Surrogate-model predictions

{"compound": "film of monoclinic niobium diarsenide (20-1) on trigonal Hf2N2S(01-11)", "method": "ML-predicted r2SCAN+rVV10", "remark": "this method failed a lab check: work of separation", "W_sep [J/m^2]": 1.78}
{"compound": "film of orthorhombic bismuth indate (010) on cubic cesium lead fluoride (110)", "method": "ML-predicted r2SCAN+rVV10", "W_sep [J/m^2]": 0.78}
{"compound": "strontium(001)/CoO-terminated delafossite-structured PtCoO2(01−11)", "method": "ML-predicted r2SCAN+rVV10", "remark": "this method has passed no lab check, and failed one on pairs that react", "W_sep [J/m^2]": 2.49}
{"compound": "film of cubic chromium(110) on cubic cadmium telluride (110)", "method": "ML-predicted r2SCAN+rVV10", "remark": "this method failed a lab check: work of separation", "W_sep [J/m^2]": 1.61}
{"compound": "film of hexagonal niobium nitride (10-10) on cubic indium phosphide (100)", "method": "ML-predicted r2SCAN+rVV10", "remark": "this method failed a lab check: work of separation", "W_sep [J/m^2]": 1.25}
{"compound": "film of tetragonal titanium aluminide (001) on orthorhombic Bi2GeO5(110)", "method": "ML-predicted r2SCAN+rVV10", "remark": "this method failed a lab check: work of separation", "W_sep [J/m^2]": 3.46}
{"compound": "film of cubic TbZn(110) on rhombohedral nickel subsulfide (01-12)", "method": "ML-predicted r2SCAN+rVV10", "W_sep [J/m^2]": 3.09}
{"compound": "P-3m1 SrMg2N2(0001) on Pnnm PtO2(100)", "method": "ML-predicted r2SCAN+rVV10", "W_sep [J/m^2]": 2.6}
{"compound": "film of cubic gallium arsenide (110) on cubic potassium oxide (111)", "method": "ML-predicted r2SCAN+rVV10", "W_sep [J/m^2]": 0.33}
{"compound": "film of cubic AuZn(100) on orthorhombic Cu2SnTe3(010)", "method": "ML-predicted r2SCAN+rVV10", "W_sep [J/m^2]": 1.08}
{"compound": "film of rhombohedral molybdenum diboride (10-11) on rhombohedral potassium bismuth sulfide (11-20)", "method": "ML-predicted r2SCAN+rVV10", "remark": "this method failed a lab check: work of separation", "W_sep [J/m^2]": 1.72}
{"compound": "film of tetragonal zinc silicon arsenide (100) on tetragonal copper cadmium tin sulfide (001)", "method": "ML-predicted r2SCAN+rVV10", "W_sep [J/m^2]": 0.4}
{"compound": "film of orthorhombic zirconium pentatelluride (010) on cubic molybdenum(110)", "method": "ML-predicted r2SCAN+rVV10", "W_sep [J/m^2]": 1.84}
{"compound": "film of orthorhombic dicobalt silicide (100) on monoclinic indium disilicate (110)", "method": "ML-predicted r2SCAN+rVV10", "remark": "this method failed a lab check: work of separation", "W_sep [J/m^2]": 2}
{"compound": "film of tetragonal pentamolybdenum trisilicide (100) on orthorhombic titanium monosilicide (210)", "method": "ML-predicted r2SCAN+rVV10", "W_sep [J/m^2]": 3.88}
{"compound": "film of trigonal titanium disulfide (0001) on rhombohedral sodium yttrium sulfide (10-11)", "method": "ML-predicted r2SCAN+rVV10", "W_sep [J/m^2]": 0.29}